Estimated by a model fitted to DFT

| formula | functional | remark | work of separation [J/m²] |
|---|---|---|---|
| film of cubic Laves phase HfMo₂ (100) on hexagonal close-packed Os (101̄0) | estimated r2SCAN+rVV10 | - | 5.68 |
| Fm-3m Rh(110) on Cmcm YGe3(001) | estimated r2SCAN+rVV10 | - | 3.89 |
| film of cubic RbF (100) on orthorhombic BaZnOS (010) | estimated r2SCAN+rVV10 | - | 0.35 |
| film of body-centered cubic V (110) on β-TeO₃ (011̄2) | estimated r2SCAN+rVV10 | this method failed a lab check: work of separation | 8.98 |
| film of rhombohedral BaTiO₃ (112̄0) on rhombohedral AlF₃ (101̄4) | estimated r2SCAN+rVV10 | - | 1.49 |
| film of orthorhombic BaAg₂ (121) on hexagonal WN (0001) | estimated r2SCAN+rVV10 | - | 2.79 |
| film of cubic CoSi₂ (110) on cubic ScAs (100) | estimated r2SCAN+rVV10 | - | 1.77 |
| Pm-3n Nb3Ge(100) on I-4 Cu2ZnSnSe4(100) | estimated r2SCAN+rVV10 | this method failed a lab check: work of separation | 2.95 |
| Fdd2 Y3Ge5(001) on Fm-3m Ag(100) | estimated r2SCAN+rVV10 | - | 2.12 |
| film of tetragonal HfH₂ (101) on monoclinic Ba₂ZnO₃ (010) | estimated r2SCAN+rVV10 | this method failed a lab check: work of separation | 0.4 |
| film of D8m V₅Si₃ (100) on rhombohedral KLuS₂ (0001) | estimated r2SCAN+rVV10 | this method failed a lab check: work of separation | 0.49 |
| Cmc21 K2Se3(010) on P-1 HfZrO4(001) [baddeleyite (001)] | estimated r2SCAN+rVV10 | - | 0.67 |
| Fm-3m ZrN(100) on Cmcm ScSi(010) | estimated r2SCAN+rVV10 | - | 1.5 |
| film of cubic Laves phase YRh₂ (111) on 413 MAX phase AlTi₄N₃ (0001) | estimated r2SCAN+rVV10 | - | 3.8 |
| film of orthorhombic SrSn (111) on trigonal CaZn₂As₂ (101̄1) | estimated r2SCAN+rVV10 | this method failed a lab check: work of separation | 0.68 |
| P42/mnm RuO2(110) on Cmmm Ta5B6(010) | estimated r2SCAN+rVV10 | - | 3.85 |